Estimated by a model fitted to DFT

When a tetragonal Sn(100)/cubic CoAl(100) junction is calculated with estimated r2SCAN+rVV10, the work of separation (WoS) is 4.12 J m-2. When a β′-TaRu(110)/B2 VTc(100) junction is calculated with estimated r2SCAN+rVV10, the work of separation (WoS) is 5.57 J m-2. When a tetragonal V5Si3(100)/cubic RbBr(100) junction is calculated with estimated r2SCAN+rVV10 (remark: this method failed a lab check: work of separation), the work of separation (WoS) is 0.79 J m-2. We ran estimated r2SCAN+rVV10 on a cubic Cu3NbSe4(100)/tetragonal SrMoO4(001) junction and found that its work of separation (WoS) is 0.77 J m-2. When Fm-3m TiC(100) on I41/amd Sn(100) is calculated with estimated r2SCAN+rVV10, the work of separation (WoS) is 1.54 J m-2. When a cubic MgAg(110)/tetragonal Ti3Ge(110) junction is calculated with estimated r2SCAN+rVV10, the work of separation (WoS) is 2.1 J m-2. We ran estimated r2SCAN+rVV10 on F-43m YNiBi(110) on R-3m CsICl2(01-12) and found that its work of separation (WoS) is 1.63 J m-2. We ran estimated r2SCAN+rVV10 on K(110) on LaInO3(001) (orthorhombic perovskite structure) (remark: this method failed a lab check: a work of adhesion's change between two substrates) and found that its interfacial cleavage energy is 1.04 J m-2. When CuZn(110) in contact with Ta-terminated Ta2N(10−11) (ε-Fe2N structure) is calculated with estimated r2SCAN+rVV10 (remark: this method has passed no lab check, and failed one on pairs that react), the interfacial cleavage energy is 3.83 J m-2. When a B2 TiRe(110)/tetragonal CuAl2(211) junction is calculated with estimated r2SCAN+rVV10, the work of separation (WoS) is 4.13 J m-2. We ran estimated r2SCAN+rVV10 on a columbite MgNb2O6(100)/hexagonal AgCoO2(0001) junction and found that its work of separation (WoS) is 1.62 J m-2. When Pm-3m TiIr3(111) on C2/c Nb2O5(100) is calculated with estimated r2SCAN+rVV10 (remark: this method failed a lab check: work of separation), the work of separation (WoS) is 2.11 J m-2. We ran estimated r2SCAN+rVV10 on a rhombohedral LaCuO3(01-12)/rock-salt TbTe(100) junction and found that its work of separation (WoS) is 4.11 J m-2. We ran estimated r2SCAN+rVV10 on an AlB2-type YSi2(11-20)/fcc Cu(100) junction and found that its work of separation (WoS) is 2.3 J m-2. When an orthorhombic PtSi(011)/rutile CoF2(101) junction is calculated with estimated r2SCAN+rVV10 (remark: this method failed a lab check: work of separation), the work of separation (WoS) is 1.08 J m-2. We ran estimated r2SCAN+rVV10 on a hexagonal ZrB2(10-11)/tetragonal HfO2(100) junction (remark: this method failed a lab check: work of separation) and found that its work of separation (WoS) is 1.84 J m-2. We ran estimated r2SCAN+rVV10 on Ca(111) in contact with YTaO4(010) (M′-fergusonite structure) (remark: this method failed a lab check: a work of adhesion's change between two substrates) and found that its interfacial cleavage energy is 1.16 J m-2. When a CaCu5-type YCo5(11-21)/cubic HfW2(111) junction is calculated with estimated r2SCAN+rVV10, the work of separation (WoS) is 4.73 J m-2. We ran estimated r2SCAN+rVV10 on a cubic ZrMo2(110)/cubic La2Hf2O7(110) junction (remark: this method failed a lab check: work of separation) and found that its work of separation (WoS) is 1.45 J m-2. When a hexagonal Ta5N6(0001)/cubic YB12(111) junction is calculated with estimated r2SCAN+rVV10, the work of separation (WoS) is 4 J m-2. We ran estimated r2SCAN+rVV10 on a rhombohedral Ba2NF(01-12)/tetragonal Rb2HgO2(001) junction and found that its work of separation (WoS) is 0.62 J m-2. We ran estimated r2SCAN+rVV10 on an orthorhombic CuTe(001)/orthorhombic VB(001) junction and found that its work of separation (WoS) is 1.37 J m-2. When a monoclinic ZrTe3(10-1)/tetragonal MnPd(101) junction is calculated with estimated r2SCAN+rVV10, the work of separation (WoS) is 1.83 J m-2. When a cubic SiGe(110)/monoclinic HfSe3(001) junction is calculated with estimated r2SCAN+rVV10, the work of separation (WoS) is 0.48 J m-2.